Neural-network predictions for materials that may not exist:

Ta$_2$SePt$_3$ [Pmmm], neutral selenium-site vacancy, Se-rich growth conditions
functional: ML-DFT-r2SCAN
E$_f$: 1.97 eV

rock-salt holmium(III) nitride, neutral nitrogen-site vacancy, N-rich growth conditions
functional: ML-r²SCAN+rVV10
E$_f$: 3.29 eV

TaTl$_3$Po$_4$ [P1], neutral tantalum-site vacancy, Ta-rich growth conditions
functional: ML-r²SCAN+rVV10
E$_f$: 1.72 eV

SnSe2 [P-1], neutral Se vacancy, Se-rich
functional: ML-r²SCAN+D4
E$_f$: 1.20 eV

ZnMnO3 [P63cm], neutral Mn vacancy, Mn-rich
functional: ML-DFT-r2SCAN
E$_f$: 9.65 eV

Y$_2$Ag$_5$Al$_5$ [Pmmm], neutral aluminum-site vacancy, Al-rich growth conditions
functional: ML-DFT-PBEsol
E$_f$: 1.43 eV

Sr$_3$ZnHfO$_6$ [R-3c], neutral strontium-site vacancy, Sr-rich growth conditions
functional: ML-DFT-r2SCAN
E$_f$: 8.67 eV

La$_3$MgIn$_3$ [C2/m], neutral lanthanum-site vacancy, La-rich growth conditions
functional: ML-DFT-r2SCAN
E$_f$: 2.51 eV

Mg$_3$Pd$_4$Bi [R-3m], neutral palladium-site vacancy, Pd-rich growth conditions
functional: ML-DFT-r2SCAN
E$_f$: 0.63 eV

CaGeN2 [P212121], neutral N vacancy, N-rich
functional: ML-DFT-r2SCAN
E$_f$: 2.70 eV

Ta$_3$NbGaCo$_8$B$_2$ [P3m1], neutral niobium-site vacancy, Nb-rich growth conditions
functional: ML-DFT-PBEsol
E$_f$: 2.72 eV

Na$_{12}$Lu$_3$TlZn$_3$O$_{15}$ [P31m], neutral oxygen-site vacancy, O-rich growth conditions
functional: ML-DFT-r2SCAN
E$_f$: 2.55 eV